Values estimated by a neural network for real and hypothetical materials (not first-principles results)

When β-Al0.75In0.5Ga0.75O3/β-Al1.5In0.25Ga0.25O3 on β-Ga2O3(001) is calculated with an ML model of a dielectric-dependent hybrid+SOC (remark: this method failed a lab check), the valence band step from β-Al1.5In0.25Ga0.25O3 to β-Al0.75In0.5Ga0.75O3 is 0.4 eV.
When the β-In0.5Al1.5O3/β-Ga2O3 interface, coherently strained to (−201)-oriented β-AlIn0.25Ga0.75O3 is calculated with an ML model of a dielectric-dependent hybrid+SOC (remark: this method failed a lab check), the valence band step from β-Ga2O3 to β-Al1.5In0.5O3 is 0.0 eV.
When the β-In0.25Al0.75GaO3/β-Ga0.75Al1.25O3 interface, coherently strained to (001)-oriented β-AlIn0.25Ga0.75O3 is calculated with an ML model of a dielectric-dependent hybrid+SOC (remark: this method failed a lab check), the valence band step from β-Al1.25Ga0.75O3 to β-Al0.75In0.25GaO3 is 0.2 eV.
We ran an ML model of a dielectric-dependent hybrid+SOC on the Bi0.5La0.5ScO3/Ca0.5Sr0.5ZrO3 interface, coherently strained to (001)-oriented SrTiO3 (remark: this method failed a lab check) and found that its valence band step from Sr0.5Ca0.5ZrO3 to La0.5Bi0.5ScO3 is 1.4 eV.